Surrogate-model predictions

GaAs(111)B on MoSe2(0001); ML-estimated r2SCAN+rVV10; work of interfacial separation 0.32 J m⁻²
PbSe(100) on Ba2BiSbO6(01-12); ML-estimated r2SCAN+rVV10; work of interfacial separation 0.64 J m⁻²
FeSi(110) on PbTe(100); ML-estimated r2SCAN+rVV10; work of interfacial separation 1.16 J m⁻²
P2/c LuTaO4(11-1) on Pmn21 Ag3PS4(100); ML-estimated r2SCAN+rVV10; work of interfacial separation 0.59 J m⁻²
β-W(100) on SiS2(010); ML-estimated r2SCAN+rVV10 (remark: this method failed a lab check: work of separation); work of interfacial separation 1.4 J m⁻²
BaMoO3(110) on Pd2B(101); ML-estimated r2SCAN+rVV10; work of interfacial separation 1.11 J m⁻²
RuB2(110) on Cr5B3(001); ML-estimated r2SCAN+rVV10; work of interfacial separation 5.51 J m⁻²
Cu(001)/baddeleyite-structured ZrO2(111) interface; ML-estimated r2SCAN+rVV10 (remark: this method failed a lab check: a work of adhesion's change between two substrates); work of separation (WoS) 1.04 J m⁻²